Machine-learned estimates follow: all values approximate what the named method would give, and none is a calculation or measurement. Some random noise has been added.

Question: For the Ir(001)/antifluorite-type Na2O(111) boundary decorated with a sheet density of 6.7e14 F atoms per cm² (remark: not checked against measurements), what is the work of separation (relaxed separated slabs minus the joined interface, per unit area, with the impurity on its preferred side) in ML-r2SCAN? Answer: 0.78 J/m².
Modelling Ir(001) on corundum-type Ga2O3(11-20) with Cl at a coverage of 0.36 ML between them (remark: not checked against measurements) with ML-r2SCAN, one finds that the interfacial work of separation (both surfaces relaxed, impurity retained by the one that binds it more strongly) is 0.3 J/m².
Method: ML-r2SCAN; property: relaxed work of separation (impurity left on the energetically preferred surface); structure: AgMg(110) deposited over 13.4 atoms/nm² of B on Mg-ended aluminium diboride-type MgB2(0001) (remark: not checked against measurements); value: 1.6 J/m².
This section concerns an extra Mo atom between lattice sites bound to the dopant-decorated vacancy MgV in Ge (Fd-3m) (remark: all defects neutral), whose incremental interstitial binding energy in ML-HSE06 is 1.93 eV.
For an overlayer of Rh(111) on α-cristobalite-type SiO2(111) with an amount of Cr equivalent to 0.59 ML at the buried interface (remark: not checked against measurements), we find the ML-r2SCAN relaxed separation work to be 1.4 J/m².
